TaMoN (001) grown on ZnO (10-10) / ML-r2SCAN+rVV10 / shortest nearest-neighbour distance across the interface 2.06 Å
MgF2 (100) grown on Co2MnGe (110) / ML-r2SCAN+rVV10 / shortest nearest-neighbour distance across the interface 2.10 Å
MoSi2 (001) grown on In2S3 (001) / ML-r2SCAN+rVV10 / shortest nearest-neighbour distance across the interface 2.20 Å
Ca2Si (001) grown on Pd2Si (10-10) / ML-r2SCAN+rVV10 / shortest nearest-neighbour distance across the interface 2.38 Å